Estimates from a network trained on simulations for possibly hypothetical materials (not first-principles results):

crystal  symmetry  functional  result
LaFe2Zn3  P6/mmm  ML-DFT-r2SCAN  N(E$_{F}$) 0.6 per eV per atom
Mo$_{2}$ScNaO$_{8}$  I$\bar{4}$  ML-DFT-r2SCAN  magnitude of the hydrostatic piezoelectric coefficient d$_{h}$ 0.0 pC/N